1. ClGd3MgO8Zn3 [Cmcm, #63]: ML-DFT-r2SCAN density 6.44 g/cm³
2. Ca2CuZn6 (10-13) [P-3m1, #164]: ML-DFT-r2SCAN tensile surface stress averaged over directions 0.69 N/m
3. TiMn3O6 [P31m]: ML-r²SCAN+U magnetisation 0.011 T
4. cubic SrTl(110)/cubic BeS(110) Schottky contact: ML-r²SCAN+rVV10 with HSE06 band edges (remark: this method failed a lab check) hole barrier 2.98 eV
5. AgBaGePS4 [C2/m, #12]: ML-r²SCAN+rVV10 electron density of states mass 0.85 m_e
6. Ca2Au5Al8Ga2 [Cmmm]: ML-DFT-r2SCAN states at the Fermi level 0.314 per eV per atom
7. Cd2CoNd [Cmcm, #63]: ML-DFT-r2SCAN lowest plasma frequency 2.09 eV
8. Ir2Sc8Zn [Imm2, #44]: ML-DFT-r2SCAN daylight through a 10 nm film 27.5 %